Surrogate-model predictions

According to ML-estimated DFT-HSE06, Bi on Si's site next to Zn on C's site in 4H-SiC (P63mc) has a pairing energy (Bi_Si^+ + Zn_C^2- → (Bi_Si–Zn_C)^-, isolated defects minus complex) of 1.54 eV.

At the surrogate DFT-HSE06 level, interstitial F neighboring interstitial Be in monoclinic hafnium(IV) oxide shows a pairing energy (Be_i^2+ + F_i^0 → (Be_i–F_i)^2+, isolated defects minus complex) of 0.29 eV.

According to ML-DFT-HSE06, W replacing Hf neighboring Ba replacing Zr in ordered Hf0.5Zr0.5O2 (Pc, no. 7) (modeled as an ordered alloy) has a pairing energy (Ba_Zr^2- + W_Hf^0 → (Ba_Zr–W_Hf)^2-, isolated defects minus complex) of 0.24 eV.

At the surrogate DFT-HSE06 level, Fe replacing Al neighboring Fe replacing Al in α-aluminum(III) oxide shows a pairing energy (Fe_Al^2- + Fe_Al^2- → (Fe_Al–Fe_Al)^4-, isolated defects minus complex) of -0.81 eV.